At the ML model of a dielectric-dependent hybrid+SOC level, the interface of NaSb0.75Nb0.25O3 with KTaO3, (001) orientation, at the in-plane lattice constant of CaZr0.75Ti0.25O3 (remark: this method failed a lab check) shows an electron barrier from the first layer into the second of 0.32 eV.
At the ML model of a dielectric-dependent hybrid+SOC level, La0.5Y0.5Al0.5In0.5O3/PbTi0.75Ge0.25O3 on SrTiO3(001) (remark: this method failed a lab check) shows an electron barrier from the first layer into the second of -2.66 eV.
At the ML model of a dielectric-dependent hybrid+SOC level, β-Al1.25In0.5Ga0.25O3/β-Al0.5In0.5GaO3 on β-Ga2O3(010) (remark: this method failed a lab check) shows an electron barrier from the first layer into the second of -0.52 eV.
According to an ML model of a dielectric-dependent hybrid+SOC, the interface of β-Ga1.75In0.25O3 with β-Al1.25In0.25Ga0.5O3, (010) orientation, at the in-plane lattice constant of β-Ga2O3 (remark: this method failed a lab check) has an electron barrier from the first layer into the second of 0.98 eV.
At the ML model of a dielectric-dependent hybrid+SOC level, the interface of β-Ga1.5Al0.5O3 with β-In0.75Al1.25O3, (−201) orientation, at the in-plane lattice constant of β-Ga2O3 (remark: this method failed a lab check) shows an electron barrier from the first layer into the second of 0.28 eV.
At the ML model of a dielectric-dependent hybrid+SOC level, the interface of PbTi0.75Zr0.25O3 with PbSnO3, (001) orientation, at the in-plane lattice constant of Sr0.5Pb0.5SnO3 (remark: this method failed a lab check) shows an electron barrier from the first layer into the second of 0.25 eV.
At the ML model of a dielectric-dependent hybrid+SOC level, Ba0.5Ca0.5Hf0.25Sn0.75O3/LaScO3 on RbTa0.25Nb0.75O3(001) (remark: this method failed a lab check) shows an electron barrier from the first layer into the second of 1.80 eV.
At the ML model of a dielectric-dependent hybrid+SOC level, the interface of CaZrO3 with KNbO3, (001) orientation, at the in-plane lattice constant of NaNbO3 (remark: this method failed a lab check) shows an electron barrier from the first layer into the second of -2.99 eV.